These calculated values have been blurred a little, so none is exact.

Note that the approximate DFT-HSE06 energy change on moving the impurity from the interior of GaAs to the interior of Al$_{0.25}$Ga$_{0.75}$As for substitutional Cd on the Al or Ga site at the Al$_{0.25}$Ga$_{0.75}$As/GaAs(001) heterointerface (at a coverage of 1.56 × 10¹⁴ atoms cm⁻²) is about 0.1 eV.
Next is an interstitial hydrogen atom at the interface of In$_{0.5}$Al$_{0.5}$P grown on (001)-oriented In$_{0.5}$Ga$_{0.5}$P (at a coverage of 1.55 × 10¹⁴ atoms cm⁻²), where approximate DFT-HSE06 puts the energy change on moving the impurity from the interior of In$_{0.5}$Ga$_{0.5}$P to the interior of In$_{0.5}$Al$_{0.5}$P at 0.02 eV.
The approximate DFT-HSE06 number for the impurity energy in bulk germanium relative to bulk silicon of N in place of Ge or Si at the interface of Ge on Si(001) (1.69×10¹⁴ per cm²) (remark: another sort of site lies lower) is about 0.58 eV.
Using approximate DFT-HSE06, we find that the partitioning energy (bulk Si$_{0.5}$Ge$_{0.5}$ minus bulk Si) for Br as an interstitial at the interface of Si0.5Ge0.5 on Si(111) (1.95×10¹⁴ per cm²) (remark: another sort of site lies lower; the alloy is an ordered stand-in) is -0.3 eV.
For Mn in place of Al or Ga at the interface of AlAs on GaAs(001) (1.56×10¹⁴ per cm²), the energy change on moving the impurity from the interior of GaAs to the interior of AlAs expected from approximate DFT-HSE06 is 0.25 eV.
